Surrogate-model predictions for materials that may not exist:

Formula & Theory & Remark & W$_{sep}$ [J m-2] \\
\hline
bilayer V3TeBr7 & ML-r2SCAN+rVV10 & this method failed a lab check & 0.222 \\
BL NbCuTe$_{2}$ & ML-r2SCAN+rVV10 & this method failed a lab check & 0.377 \\
bilayer GeP2S6 & ML-r2SCAN+rVV10 & this method failed a lab check & 0.259 \\
BL LiNH$_{3}$I & ML-r2SCAN+rVV10 & this method failed a lab check & 0.272 \\